A fitted model's guesses for real and hypothetical materials (not simulated directly)

amorphous Zr86Mo14 oxide was studied in ML-r2SCAN+rVV10 (remark: a learned potential made the glass), where its Young modulus equals 125 GPa.